ML-DFT-r2SCAN gives the (116) surface of NbIr2Zn2 (I4/mmm) a work function φ of 4.45 eV. ML-DFT-r2SCAN gives Ti3SbH (Pm-3m) an estimated E_gap of 0.00 eV. ML-DFT-r2SCAN gives Sr3AlGaSi2Pt2 (P2/m) a Drude plasma energy ħΩ_p of 3.52 eV. ML-DFT-r2SCAN gives Pb3YO4 (Pm-3m) an estimated E_gap of 0.00 eV. ML-r²SCAN+rVV10 predicts that Fr2Li2Po6As2Pb (P1) has a bulk modulus B0 of 15.5 GPa. ML-r²SCAN+rVV10 gives a (10-1) slab of Y6Bi5Se (C2/m) a work function φ of 3.63 eV. ML-DFT-r2SCAN predicts that Ni3Sb (Pm-3m) has an electrical resistivity at 300 K of 22.8 micro-ohm cm. ML-DFT-r2SCAN predicts that a (113) slab of SrMgCu4 (Pmm2) has a work function φ of 3.25 eV. an ML model of a dielectric-dependent hybrid + SOC gives β-Al0.25In0.25Ga1.5O3/β-Al0.5Ga1.5O3 on β-Al1.25Ga0.75O3(001) (remark: this method failed a lab check) a band offset CBM(β-Al0.5Ga1.5O3) − CBM(β-Al0.25In0.25Ga1.5O3) of 0.49 eV. ML-r²SCAN+rVV10 with HSE06 band edges gives Sr3SnO(110)/Ge2ON2(110) (remark: this method failed a lab check) a Schottky barrier to the conduction band of 1.31 eV. ML-DFT-r2SCAN gives TaNi2 on Cd2SeTe(110) an interface energy E_int of 1.16 J/m2. ML-r²SCAN on a learned potential's paths gives Sr migration by the vacancy mechanism in Sr5NbP5 (Pbcm) (charge: 2, path: the easiest) a barrier height for migration of 0.89 eV. ML-DFT-r2SCAN predicts that Mg2RuGa (P63/mmc) has an estimated E_gap of 0.00 eV. ML-r²SCAN+rVV10 predicts that amorphous zinc-zirconium-selenium (43 at.% Zn, 27 at.% Zr and 30 at.% Se) (remark: a learned potential made the glass) has a Young's modulus of 71 GPa. ML-DFT-r2SCAN predicts that Ru3Rh2Au2 (I4/mmm) has a ΔHf of 0.07 eV/atom. ML-r²SCAN+rVV10 with HSE06 band edges predicts that a TlI(111)/NaHoS2(0001) junction (remark: 4f levels left out) has a band offset VBM(TlI) − VBM(NaHoS2) of 0.18 eV.